Machine-learning estimates, not calculations

crystal; theory; remark; work of separation [J/m²]
calcium (111)–Y-ended yttrium diboride (0001) interface; surrogate r2SCAN+rVV10; this method has passed no lab check, and failed one on pairs that react; 1.34
film of ZrRu (110) on gallium arsenide (110); surrogate r2SCAN+rVV10; this method failed a lab check: work of separation; 2.68
film of lead selenide (111) on molybdenum diselenide (0001); surrogate r2SCAN+rVV10; -; 0.28
Pnma FeB(001) on Fm-3m Cu(100); surrogate r2SCAN+rVV10; -; 3.2
film of cubic tantalum nitride (100) on lithium arsenide (0001); surrogate r2SCAN+rVV10; this method failed a lab check: work of separation; 1.04
I-4 Ni3P(110) on Pnma BaCeO3(001); surrogate r2SCAN+rVV10; this method failed a lab check: work of separation; 1.32
P6/mmm LaGa2(10-12) on I4/mmm Ca4P2O(001); surrogate r2SCAN+rVV10; this method failed a lab check: work of separation; 1.29
film of triclinic HZO (101) [baddeleyite (-101)] on strontium peroxide (001); surrogate r2SCAN+rVV10; -; 1.21
Pnma SrHfO3(010) on C2/m AlNbO4(001); surrogate r2SCAN+rVV10; -; 1.48
film of palladium monotelluride (10-10) on rhombohedral indium monoselenide (0001); surrogate r2SCAN+rVV10; this method failed a lab check: work of separation; 0.23
Li(110) on Pb-ended PbTiO3(100) (tetragonal perovskite structure); surrogate r2SCAN+rVV10; this method failed a lab check: a work of adhesion's change between two substrates; 1
tantalum (110)–rutile-structured silica (110) interface; surrogate r2SCAN+rVV10; this method failed a lab check: a work of adhesion's change between two substrates; 1.72
film of Nb3Si2 (110) on ThNi2 (10-10); surrogate r2SCAN+rVV10; -; 5.01
film of hafnium dihydride (101) on gold (111); surrogate r2SCAN+rVV10; -; 2.26
film of LaCuO3 (11-20) on lithium bromide (110); surrogate r2SCAN+rVV10; this method failed a lab check: work of separation; 1.01
R-3c Ni3C(10-14) on P212121 Ag2GeO3(001); surrogate r2SCAN+rVV10; this method failed a lab check: work of separation; 2.98
P-6m2 WC(10-10) on P63/mmc Hf3Al3C5(0001); surrogate r2SCAN+rVV10; -; 4.41
film of Ru7B3 (0001) on tetragonal zirconia (101); surrogate r2SCAN+rVV10; this method failed a lab check: work of separation; 2.19
Cd(0001) on Li2O(110) (antifluorite structure); surrogate r2SCAN+rVV10; this method failed a lab check: a work of adhesion's change between two substrates; 0.74
film of tantalum nitride (10-11) (P-6m2) on trigonal silicon nitride (10-10); surrogate r2SCAN+rVV10; this method failed a lab check: work of separation; 3.6
P6/mmm FeSn(20-21) on P63/mcm Nb5N6(10-10); surrogate r2SCAN+rVV10; -; 2.53
film of barium trisulfide (100) on potassium aurate (011); surrogate r2SCAN+rVV10; -; 0.8
film of zirconium monosilicide (010) on thallium(III) fluoride (010); surrogate r2SCAN+rVV10; this method failed a lab check: work of separation; 3.19
film of nickel monoaluminide (110) on Si3Ge (112) [diamond structure (110)]; surrogate r2SCAN+rVV10; this method failed a lab check: work of separation; 2.47